To the reader: each result here is what a machine-learned model estimates the named functional would give, not a calculation or measurement. Some random noise has been added.

Within ML-r²SCAN, the work of separation after relaxation for Mo (110) in contact with Si-terminated CoSi (111) across an interface containing 2.0e14 Si atoms per square centimetre (remark: not checked against measurements) comes to 3.4 J m⁻².
At the ML-r²SCAN level, the work of separation (relaxed, with the impurity staying on whichever surface gives the lower energy) for an overlayer of NiAl (110) on Si-terminated CoSi (111) with O at an areal density of 10.6 nm^-2 at the buried interface (remark: not checked against measurements) is about 1.25 J m⁻².
For TaGe2 on Si (100) with Co at an interstitial site at the interface (remark: an idealized interface), the segregation energy (dopant energy at the best interface site minus that inside the semiconductor) expected from ML-r²SCAN is -2.4 eV.
Within the ML-r²SCAN approximation, the relaxed work of separation for Bi (0001) on Ti2N (101) with B at 1.57 monolayer coverage where the two meet (remark: not checked against measurements) takes the value 0.83 J m⁻².
ML-HSE predicts the binding energy Eb for neutral defects (energy cost of separating the pair) for the P(Te)-Al(i) complex in zinc blende cadmium(II) telluride (F-43m) to be about 2.2 eV.
Within ML-r2SCAN+rVV10, the film-substrate work of separation (including relaxation, with the impurity remaining on the surface where it is more stable) for the Zn (0001)-on-AlF3 (01-12) interface carrying F at a dose of 5.2e14 cm^-2 (remark: this method failed a lab check: a work of adhesion's change between two substrates) comes to about 1.3 J m⁻².
ML-HSE puts the complex binding energy (energy released on pairing) for neutral pair from neutral constituents for titanium at an interstitial site next to oxygen at a substitutional site in diamond-cubic Ge at 3.0 eV.
For a system consisting of the complex formed when interstitial vanadium joins a vacancy decorated with one As on adjacent substitutional sites in diamond-cubic Ge (Fd$\bar{3}$m, #227) (remark: all defects neutral), the ML-HSE interstitial-to-cluster binding energy is 3.49 eV.
According to ML-HSE, the association energy for neutral pair from neutral constituents (positive = bound) for Sb on Ge's site next to interstitial Au in alpha-quartz GeO2 (P3121) equals 2.29 eV.
The ML-HSE prediction for the binding energy of the complex (isolated defects minus complex) for neutral pair from neutral constituents of Bi on O's site next to interstitial Pt in wurtzite BeO (P63mc) is 6.6 eV.
